Estimates for ideal, clean interfaces

Formula & Functional & Remark & Ideal work of separation [J/m²] \\
\hline
cubic Mo(110) on orthorhombic Cu$_{2}$MgSiSe$_{4}$(010) & ML-r2SCAN+rVV10 & this method failed a lab check: work of separation & 1.84 \\
tetragonal Gd$_{2}$BiO$_{2}$(001) on cubic CoSi(100) & ML-r2SCAN+rVV10 & - & 2.43 \\
Os(0001) on BaWO$_{4}$(101) & ML-r2SCAN+rVV10 & this method failed a lab check: a work of adhesion's change between two substrates & 0.64 \\
hexagonal Os(0001) on hexagonal SrPd$_{5}$(0001) & ML-r2SCAN+rVV10 & - & 4.48 \\
hexagonal MgB$_{2}$(0001) on cubic ScSe(100) & ML-r2SCAN+rVV10 & - & 3.07 \\
cubic Ag(111) on orthorhombic SrN$_{6}$(011) & ML-r2SCAN+rVV10 & this method failed a lab check: work of separation & 0.44 \\
orthorhombic Sr$_{2}$SnS$_{4}$(010) on tetragonal ZnSnAs$_{2}$(110) & ML-r2SCAN+rVV10 & - & 0.62 \\
tetragonal TiSb$_{2}$(110) on rhombohedral AlF$_{3}$(10$\bar{1}$1) & ML-r2SCAN+rVV10 & this method failed a lab check: work of separation & 0.77 \\
orthorhombic Ni$_{2}$Si(100) on cubic NiSi$_{2}$(110) & ML-r2SCAN+rVV10 & - & 3.12 \\
cubic V$_{3}$Sb(110) on cubic Na(110) & ML-r2SCAN+rVV10 & - & 1.25 \\
tetragonal Ni$_{3}$P(110) on cubic Cu$_{2}$O(110) & ML-r2SCAN+rVV10 & this method failed a lab check: work of separation & 2.06 \\
W(100) (Im$\bar{3}$m) on cubic AlP(110) & ML-r2SCAN+rVV10 & this method failed a lab check: work of separation & 3.53 \\
Cmcm CaAg(001) on P21/c Co2Al9(101) & ML-r2SCAN+rVV10 & - & 2.01 \\
cubic Rb$_{2}$TeCl$_{6}$(110) on cubic InP(110) & ML-r2SCAN+rVV10 & - & 0.34 \\
cubic ZrN(100) on cubic CdTe(110) & ML-r2SCAN+rVV10 & this method failed a lab check: work of separation & 0.85 \\
cubic Cs(100) on orthorhombic NiB(110) & ML-r2SCAN+rVV10 & - & 0.99 \\
cubic CsPbBr$_{3}$(100) on orthorhombic BiInO$_{3}$(110) & ML-r2SCAN+rVV10 & - & 0.55 \\
TiN(001) on TiC(001) & ML-r2SCAN+rVV10 & this method has passed no lab check, and failed one on pairs that react & 1.36 \\
hexagonal TaSi$_{2}$(10$\bar{1}$0) on cubic Ag$_{2}$MoO$_{4}$(110) & ML-r2SCAN+rVV10 & this method failed a lab check: work of separation & 2.72 \\
cubic SrPd$_{2}$(100) on cubic BeTe(100) & ML-r2SCAN+rVV10 & this method failed a lab check: work of separation & 2.28 \\
Ti(0001) on Nb2C(01−11) (anti-CdI2 structure) & ML-r2SCAN+rVV10 & this method has passed no lab check, and failed one on pairs that react & 4.32 \\
cubic PtIn$_{2}$(111) on tetragonal CrO$_{2}$(101) & ML-r2SCAN+rVV10 & - & 1.43 \\
hexagonal Nb$_{2}$GaC(10$\bar{1}$0) on orthorhombic Nb$_{3}$B$_{4}$(001) & ML-r2SCAN+rVV10 & - & 4.16 \\
hexagonal Tl(0001) on rhombohedral RbNdO$_{2}$(0001) & ML-r2SCAN+rVV10 & this method failed a lab check: work of separation & 0.44 \\
hexagonal Ti$_{2}$AlC(0001) on cubic LuRh$_{2}$(111) & ML-r2SCAN+rVV10 & - & 5.31 \\
Ag(001) on KBr(110) (rock salt structure) & ML-r2SCAN+rVV10 & this method failed a lab check: a work of adhesion's change between two substrates & 0.43 \\
cubic SmRh(111) on rhombohedral YOF(0001) & ML-r2SCAN+rVV10 & this method failed a lab check: work of separation & 0.84 \\
orthorhombic Ti$_{6}$Ge$_{5}$(010) on tetragonal Ag$_{2}$ZnSnS$_{4}$(001) & ML-r2SCAN+rVV10 & this method failed a lab check: work of separation & 1.43 \\
cubic Pd(100) on cubic Al(100) & ML-r2SCAN+rVV10 & - & 5.56 \\
cubic AgBr(100) on orthorhombic Na$_{3}$AgO$_{2}$(110) & ML-r2SCAN+rVV10 & - & 0.91 \\
cubic CsF(110) on tetragonal CuInSe$_{2}$(110) & ML-r2SCAN+rVV10 & - & 0.66 \\
W(110) (Im$\bar{3}$m) on tetragonal Rb$_{2}$CaH$_{4}$(001) & ML-r2SCAN+rVV10 & this method failed a lab check: work of separation & 0.66 \\